Surrogate-model predictions for materials that may not exist (not simulated directly)

## Ga2AsP (001) [zincblende (100)]/Sr2Ge (100) interface
ML-r²SCAN+rVV10 results
interfacial dipole energy: 2.40 eV

## hexagonal AuHfSn (space group P-62m)
ML-r²SCAN results
crystal density: 13.0 g/cm³